Predictions of a model fitted to DFT for known or invented materials (not first-principles results).

Within ML-r2SCAN, Ag and Ti on each other's sites in TiAg8 (I4/mmm) (charge: 0) is found to have an energy to exchange two nearby atoms of 0.17 eV.
Within ML-r2SCAN, paired Sr-on-Ir and Ir-on-Sr antisites in orthorhombic Sr$_{3}$Ir (Pnma, #62) (charge: 0) is found to have an energy to exchange two nearby atoms of 3.30 eV.
Paired Sr-on-Zn and Zn-on-Sr antisites in hexagonal Sr$_{21}$ScZn$_{7}$GeTe$_{32}$ (P$\bar{6}$m2, #187) (charge: 0) was studied in ML-r²SCAN+rVV10, where its energy to exchange two nearby atoms equals 1.70 eV.
Paired Mg-on-Sn and Sn-on-Mg antisites in anti-cotunnite Mg$_{2}$Sn (charge: 0) was studied in ML-r2SCAN, where its energy to exchange two nearby atoms equals 1.39 eV.
Paired Fe-on-W and W-on-Fe antisites in orthorhombic Ca$_{2}$FeWO$_{6}$ (Immm, #71) (charge: 0) was studied in ML-r²SCAN+U, where its energy to exchange two nearby atoms equals 1.71 eV.
Within ML-r2SCAN, paired Ca-on-Mg and Mg-on-Ca antisites in tetragonal Mg$_{14}$CaZnO$_{16}$ (P4/mmm, #123) (charge: 0) is found to have an energy to exchange two nearby atoms of -0.07 eV.
Paired Ir-on-Mg and Mg-on-Ir antisites in cubic MgPd$_{4}$Ir (F$\bar{4}$3m, #216) (charge: 0) was studied in ML-r2SCAN, where its energy to exchange two nearby atoms equals 0.75 eV.
Paired Cu-on-Ta and Ta-on-Cu antisites in orthorhombic Cu$_{2}$Ta$_{2}$O$_{7}$ (Fdd2, #43) (charge: 0) was studied in ML-r2SCAN, where its energy to exchange two nearby atoms equals 1.89 eV.
Paired Sr-on-Sn and Sn-on-Sr antisites in orthorhombic SrNiSn (Pnma, #62) (charge: 0) was studied in ML-r2SCAN, where its energy to exchange two nearby atoms equals 2.31 eV.
A single O ↔ Mo site swap in monoclinic CsDyMo₂O₈ (P2/c, no. 13) (charge: 0) was studied in ML-r2SCAN, where its energy to exchange two nearby atoms equals 8.07 eV.
Paired Co-on-Pt and Pt-on-Co antisites in cubic CoPt$_{3}$ (Pm$\bar{3}$m, #221) (charge: 0) was studied in ML-r2SCAN, where its energy to exchange two nearby atoms equals 0.57 eV.
Within ML-r2SCAN, paired Al-on-In and In-on-Al antisites in tetragonal ordered In$_{0.5}$Al$_{0.5}$N (I$\bar{4}$2d, #122) (charge: 0) is found to have an energy to exchange two nearby atoms of 0.76 eV.
Paired As-on-Sn and Sn-on-As antisites in tetragonal SnAs$_{4}$ (I4$_{1}$/a, #88) (charge: 0) was studied in ML-r2SCAN, where its energy to exchange two nearby atoms equals 0.69 eV.
Paired Cl-on-S and S-on-Cl antisites in tetragonal LaSCl (P4/nmm, #129) (charge: 0) was studied in ML-r2SCAN, where its energy to exchange two nearby atoms equals 0.60 eV.
Within ML-r²SCAN+rVV10, S and Na on each other's sites in Na8S9 (C2/c) (charge: 0) is found to have an energy to exchange two nearby atoms of 2.47 eV.
Paired Ag-on-P and P-on-Ag antisites in tetragonal AgCoPO$_{4}$ (I$\bar{4}$, #82) (charge: 0) was studied in ML-r²SCAN+U, where its energy to exchange two nearby atoms equals 5.86 eV.